KAlHfSiN4 in No. 11 by ML-r²SCAN+rVV10 → estimated band gap 2.25 eV
Ba3Sc2O6 in No. 139 by ML-r2SCAN meta-GGA → electronic dielectric constant 4.09